These calculated values have been blurred a little, so none is exact.

The approximate HSE06 binding energy (positive if they attract) (between neutral defects) for a complex of Ga incorporated on the Ti sublattice and Mg incorporated on the Ti sublattice (Ga_{Ti}–Mg_{Ti}) in rutile TiO₂ (#136) (remark: sensitive to the host's soft mode; Ga_Ti–Mg_Ti(0) may not be converged) is about 0.00 eV.
For Zr on La's site next to interstitial O in hexagonal La2O3 (P-3m1) (remark: a level of Zr_La(0) may be missing), approximate HSE06 gives the binding energy (positive if they attract) (between neutral defects) as about 2.4 eV.
The entry for the interface of InAs₀.₈₇₅Sb₀.₁₂₅ with AlSb on a (001) AlSb substrate records the approximate HSE06+SOC electron barrier from the first layer into the second as 1.38 eV.
Based on approximate r2SCAN+rVV10, the work of separation for NiO(100) covered by Ge(100) is estimated at 0.9 J/m².
For the SnSe₂(0001)/BaAu₂P₄(011) heterojunction, the conduction offset (film less substrate) at the approximate r2SCAN+rVV10 with HSE06 band edges level of theory is -0.5 eV.
With the approximate r²SCAN functional, the segregation energy (from the interior of Ge) for F as an interstitial at the interface of Si0.5Ge0.5 on Ge(001) (0.78×10¹⁴ per cm²) (remark: the alloy is an ordered stand-in) works out to -0.2 eV.
The approximate HSE06 data give the transition level below conduction band (-3/-4) for B on Be's site in wurtzite BeO (P63mc) (remark: B_Be(-4) can rearrange into a lower defect; B_Be(-4) may not be converged) as about 0.89 eV.
Result for the GaAs/Ge(110) heterojunction with Sn replacing an interfacial Ge atom (sheet concentration of 1.46×10¹⁴ atoms/cm²), approximate HSE06 level, energy relative to the main interface site (in place of Ge, in the first atomic layer of Ge): about -0.1 eV.
The value we adopt for the approximate HSE06 binding energy (positive if they attract) (Fermi level at the conduction band's bottom) of a complex of In incorporated on the Zn sublattice and a H interstitial (In_{Zn}–Hᵢ) in zincite (ZnO) is 0.11 eV.
The approximate HSE06 value of the binding energy (positive if they attract) (between neutral defects) for a complex of F incorporated on the C sublattice and Ge incorporated on the Si sublattice (F_{C}–Ge_{Si}) in 4H-SiC is 0.41 eV.
Density functional theory with approximate HSE06 puts the binding energy (positive if they attract) (between neutral defects) for Al on Ga's site next to a vacancy of Ga in InGaZnO4 (P2/m, an ordered alloy) (remark: the host may rearrange around Al_Ga–v_Ga(0); Al_Ga–v_Ga can rearrange into a lower defect; the host may rearrange around v_Ga(0); v_Ga can rearrange into a lower defect) at about 0.32 eV.
This section concerns wide model 6 of the a-Ti₀.₅₀Si₀.₅₀/Si interface with Al_Si in plane 2 (site 3, 4 Si in the first shell), whose shift of the electron barrier in approximate r2SCAN (VASP, relaxed) is 0.21 eV.
Note that the approximate r2SCAN (VASP, relaxed, force limit: 0.01, spin orbit: False) segregation energy from the bulk for substitutional Sb at Ge site 4 (4 Ge nearest neighbors) in layer 2 of the a-Ti₀.₅₀(Si,Ge)0.50/Si₀.₅Ge₀.₅ interface (sample 15) is -0.99 eV.
Approximate r2SCAN+rVV10 with HSE06 band edges | the InSe/PbBi₂Te₄ vdW heterojunction (remark: this method failed a lab check: barrier for holes) | hole barrier from the lower sheet into the upper | 1.07 eV
Here the binding energy (positive if they attract) (C_N(0) + Li_i(+1) → C_N–Li_i(+1)) for a complex of C incorporated on the N sublattice and a Li interstitial (C_{N}–Liᵢ) in wurtzite GaN is given by approximate r²SCAN as about 0.08 eV.
The short answer is that the approximate HSE06 binding energy (positive if they attract) (between neutral defects) for a complex of C incorporated on the Ga sublattice and In incorporated on the Ga sublattice (C_{Ga}–In_{Ga}) in wurtzite GaN is -0.39 eV.
